Machine-learning estimates, not calculations

ML-estimated r2SCAN+rVV10 gives tetragonal Ta2Ni (101)/orthorhombic InI (010) (remark: this method failed a lab check: work of separation) a work of separation of 2.25 J/m².